Machine-learning estimates, not calculations

## I4/mcm Mo5Si3(110) on C2/m NbSb2(10-1)
ML-estimated r2SCAN+rVV10 results
work of separation: 2.27 J/m²

## hexagonal PtSn(10-11)/B2 LiTl(100) junction
ML-estimated r2SCAN+rVV10 results
work of separation: 2.15 J/m²

## R-3m MoB2(10-14) on P63/mmc Ti3AlC2(0001)
ML-estimated r2SCAN+rVV10 results
work of separation: 4.77 J/m²

## tetragonal Hf2Si(101)/NaCl-type PaAs(100) junction
ML-estimated r2SCAN+rVV10 results
work of separation: 2.52 J/m²

## tetragonal Mo5Ge3(110)/cubic NaBr(110) junction
ML-estimated r2SCAN+rVV10 results
remark: this method failed a lab check: work of separation
work of separation: 0.69 J/m²

## bct In(001)/fcc Cu(110) junction
ML-estimated r2SCAN+rVV10 results
work of separation: 2.26 J/m²

## hexagonal MgB2(10-11)/tetragonal CoGa3(111) junction
ML-estimated r2SCAN+rVV10 results
work of separation: 1.95 J/m²

## rhombohedral Ni3S2(10-11)/tetragonal SrTiN2(001) junction
ML-estimated r2SCAN+rVV10 results
remark: this method failed a lab check: work of separation
work of separation: 1.64 J/m²

## hexagonal MoN(10-10)/orthorhombic Sr3Sn2O7(100) junction
ML-estimated r2SCAN+rVV10 results
remark: this method failed a lab check: work of separation
work of separation: 1.23 J/m²

## cubic Laves phase YPt2(111)/yellow TlI(001) junction
ML-estimated r2SCAN+rVV10 results
remark: this method failed a lab check: work of separation
work of separation: 1.13 J/m²

## P6/mmm SrPd5(10-10) on F-43m ZnSe(100)
ML-estimated r2SCAN+rVV10 results
remark: this method failed a lab check: work of separation
work of separation: 1.66 J/m²

## cubic IrP3(100)/cubic PbTiO3(100) junction
ML-estimated r2SCAN+rVV10 results
work of separation: 0.92 J/m²

## Tl(0001) on TiSi2(111) (C49 structure)
ML-estimated r2SCAN+rVV10 results
remark: this method has passed no lab check, and failed one on pairs that react
work of separation: 1.15 J/m²

## Bi(0001) on SrMoO4(112) (scheelite structure)
ML-estimated r2SCAN+rVV10 results
remark: this method failed a lab check: a work of adhesion's change between two substrates
work of separation: 0.34 J/m²

## cubic CdTe(110)/tetragonal MgF2(110) junction
ML-estimated r2SCAN+rVV10 results
work of separation: 0.54 J/m²

## Li(110) on an AlN(10−10) (wurtzite type) substrate
ML-estimated r2SCAN+rVV10 results
remark: this method failed its lab check
work of separation: 1.65 J/m²

## NaCl-type NdSb(100)/hexagonal MoC(10-10) junction
ML-estimated r2SCAN+rVV10 results
work of separation: 2.15 J/m²

## Na(110) on a NiSi(011) (MnP type) substrate
ML-estimated r2SCAN+rVV10 results
remark: this method has passed no lab check, and failed one on pairs that react
work of separation: 1.61 J/m²

## B35 CoSn(0001)/cubic YB12(111) junction
ML-estimated r2SCAN+rVV10 results
work of separation: 5.37 J/m²

## Fm-3m LaSb(100) on R-3m PtTe(0001)
ML-estimated r2SCAN+rVV10 results
work of separation: 0.78 J/m²

## P-4m2 Si3Ge(110) [diamond structure (100)] on C2/m As2Te3(001)
ML-estimated r2SCAN+rVV10 results
work of separation: 1.26 J/m²

## cementite-type Cr3C(011)/B2 NdHg(110) junction
ML-estimated r2SCAN+rVV10 results
work of separation: 3.19 J/m²

## tetragonal MoSi2(110)/cubic ZnSe(111)A junction
ML-estimated r2SCAN+rVV10 results
remark: this method failed a lab check: work of separation
work of separation: 1.09 J/m²

## NaCl-type TbAs(100)/cubic Laves phase YRh2(110) junction
ML-estimated r2SCAN+rVV10 results
work of separation: 2.5 J/m²

## cubic NiAl(111)/hexagonal MoTe2(0001) junction
ML-estimated r2SCAN+rVV10 results
remark: this method failed a lab check: work of separation
work of separation: 1.08 J/m²

## cubic InP(110)/cubic Sc4C3(110) junction
ML-estimated r2SCAN+rVV10 results
work of separation: 2.42 J/m²

## orthorhombic ZrGe2(001)/trigonal BaMg2Bi2(10-11) junction
ML-estimated r2SCAN+rVV10 results
remark: this method failed a lab check: work of separation
work of separation: 0.96 J/m²

## hexagonal ZrB2(0001)/cubic SrMg(100) junction
ML-estimated r2SCAN+rVV10 results
work of separation: 3.38 J/m²

## Pb(111) on IrO2(101) (rutile structure)
ML-estimated r2SCAN+rVV10 results
remark: this method has passed no lab check, and failed one on pairs that react
work of separation: 1.62 J/m²

## hexagonal TiB2(10-11)/MAX-phase Ti2GaN(0001) junction
ML-estimated r2SCAN+rVV10 results
work of separation: 4.76 J/m²

## face-centered cubic Pt(111)/rhombohedral YOF(01-12) junction
ML-estimated r2SCAN+rVV10 results
remark: this method failed a lab check: work of separation
work of separation: 1.16 J/m²

## hexagonal Nb5N6(0001)/cubic Ge(111) junction
ML-estimated r2SCAN+rVV10 results
remark: this method failed a lab check: work of separation
work of separation: 2.17 J/m²